| Crystal | Symmetry | Case | Functional | Remark | Result |
|---|---|---|---|---|---|
| non-crystalline SiAlScTaON (19.4 at.% Si, 11.1 at.% Al, 2.9 at.% Sc, 2.5 at.% Ta, 60.3 at.% O and 3.8 at.% N) | - | - | ML-DFT-HSE06 | a learned potential made the glass | predicted E_gap (incl. tail states) 4.82 eV |
| TmSn22TaSe48 | Cmm2 | - | ML-DFT-r2SCAN | 4f levels left out | predicted band gap 0.50 eV |
| AcLa6YSe12 | P4/mbm | - | ML-r2SCAN and r2SCAN+rVV10 | - | low-frequency dielectric constant 20.7 |
| K2(NO2)Br | Pbca | (010)-oriented surface | ML-DFT-r2SCAN | - | ionization potential (IP) 5.12 eV |
| KBe2(BO3)F2 | R32 | (10-14)-oriented surface, from the bulk band edges | ML-DFT-r2SCAN | - | ionization potential (IP) 7.72 eV |
| PbHfO3/CaSnO3 on LaInO3(001) | - | - | an ML model of a dielectric-dependent hybrid+SOC | this method failed a lab check | electron barrier from PbHfO3 into CaSnO3 -0.55 eV |
| amorphous Ho2O3/GaN interface | - | - | ML-r2SCAN with hybrid band edges | a learned potential made the glass; this method failed a lab check; 4f levels left out | electron barrier from GaN into Ho2O3 1.23 eV |
| Na2NbO3 | C2/m | - | ML-DFT-r2SCAN | - | enthalpy of formation -2.39 eV/atom |
| YAlOS2 | Pca2_1 | (010)-oriented surface, from the bulk band edges | ML-DFT-r2SCAN | - | ionization potential (IP) 7.26 eV |
| TiAl(101)/tetragonal BaTiO3(100) | - | - | ML-r2SCAN+rVV10 | this method failed a lab check | W_sep 2.38 J/m2 |
| Li3TaO4 | C2/c | - | ML-DFT-r2SCAN | - | κL (avg., isotopically pure, 300 K, r2SCAN-BTE) 3.20 W m-1 K-1 |
| TiMn4As2S3O8 | R-3 | - | ML-PBEsol+U | without LO-TO splitting | highest Γ-point phonon frequency 794 1/cm |
| HoNiAl | P-62m | - | ML-DFT-r2SCAN | - | shear modulus G 37.8 GPa |
| CsPb12Si12Sb8Te4 | Fmmm | - | ML-r2SCAN+rVV10 | - | shear modulus G 18.5 GPa |
| amorphous 53.8SiO2·29.2CaO·8.8Al2O3·8.2B2O3 | - | - | ML-r2SCAN+rVV10 | a learned potential made the glass | formation energy -3.07 eV/atom |
| ZrTaSi2PS | P4/nmm | - | ML-r2SCAN, quasi-harmonic to first order | - | mean linear thermal expansion coefficient at 300 K from r2SCAN 8.0 ppm/K |
| NbAs2Se2 | C2/c | (001)-oriented surface | ML-r2SCAN+rVV10 | - | γ_surf 0.25 J/m2 |
| NaMoF4 | P2_1/c | (11-3)-oriented surface | ML-DFT-r2SCAN | - | H adsorption energy (r2SCAN) 0.05 eV |
| ZrCuZn4 | Cmcm | Zn_i diffusion, path: the easiest | ML-r2SCAN on a learned potential's paths | - | migration energy ΔEm 0.11 eV |
| AlTl6GaO12 | R-3 | N substituting for O (NO), growth conditions giving the lowest defect formation energy | ML-r2SCAN with HSE06 band edges | further charges may be stable | defect formation energy at mid-gap 3.83 eV |
| CaCu12 | I4/mmm | - | ML-DFT-r2SCAN | - | bulk modulus K 127 GPa |
| Sr3Ca9Al8N16 | R3m | - | ML-DFT-r2SCAN | - | hole effective mass mh* 2.52 mₑ |
| La2(SiN2)NCl | Cmmm | - | ML-DFT-r2SCAN | - | electron band mass 0.92 mₑ |
| RbSmS2(0001)/InSb(110) interface | - | - | ML-r2SCAN+rVV10 with HSE06 band edges | 4f levels left out | hole barrier from RbSmS2 into InSb 0.23 eV |